ML-DFT-HSE06 gives the V<sub>O</sub> defect in orthorhombic Mg1 O4 Si1 Zn1 [#74] (remark: further charges may be stable) a (0/1-) defect level above the top of the valence band of 5.5 eV.
ML-r2SCAN, quasi-harmonic to first order predicts that rhombohedral Mo2 O11 Ta2 [#166] has a mean linear thermal expansion coefficient at 300 K from r2SCAN of 5 ×10⁻⁶ K⁻¹.